Estimated by a model fitted to DFT

wurtzite GaN (P63mc), nearest-neighbour pair of one Zn atom in place of a host Ga atom and Cu on the Ga sublattice / ML-predicted HSE06 (remark: shallow levels aren't counted) / E_C − ε(-1/-2): 2.05 eV
monoclinic HfO2, Ti on Hf's site next to interstitial K / ML-estimated HSE06 (remark: shallow levels aren't counted) / +2/+1 level below the conduction band minimum: 5.44 eV